Estimates, from a fitted model

compound | ML-estimated lattice constant [Å]
NaScF₅ [No. 85]: 6.79
HfTiP [No. 139]: 3.750
CaGdLaO₄ [No. 139]: 4.976
GdPtPb [P-62m]: 7.71
BiSbAu6 [P63/mmc]: 6.50
DyMgAu [No. 189]: 7.60
Ho₉Bi₅O₅ [No. 85]: 5.657
NaAu₃Se₂ [No. 164]: 6.043
SmCoSn [No. 189]: 7.10
GdAl₄Si₂Ni [No. 166]: 4.063
Al₄Au₉ [No. 215]: 6.67
Cs₂ZnF₆ [No. 225]: 7.64
Br₅CdK₃ [No. 140]: 10.18
HfScF₆ [No. 225]: 7.79
Lu₂₀Fe₁₁ [No. 148]: 8.35
CrGeFe₂ [No. 225]: 5.674
PbTi0.27Sn0.73O3 [P4mm]: 4.195
SmDy₄P₂ [No. 136]: 8.72
AgAs₂CdDy [No. 164]: 4.334
Te8Ta2I [I422]: 9.15
Cl₆Cs₂MoRb [No. 225]: 10.74
Cu0.3O0.7PN2 [I-42d]: 8.09
Cl₃PtO [No. 221]: 7.91